Compound, Functional, Remark, Elastic modulus [GPa]
amorphous Zr19Nb7.1Ti6.1O67.8, ML-r2SCAN+rVV10, a learned potential made the glass, 124